Machine-learning estimates, not calculations

formula & system & theory & result \\
\hline
beta-Si3N4 & nearest-neighbour pair of the Ca-on-Si substitution and the Nb_Si substitutional defect & ML-predicted HSE06 & binding energy, neutral complex from neutral partners 3.1 eV \\
bixbyite In2O3 & complex of substitutional C on the In sublattice and Ca in place of one In atom & estimated HSE06 & neutral binding energy 2.96 eV \\